MnCl0.06F1.94 has an ML-estimated second-order elastic constant C13 of 76 GPa at room temperature.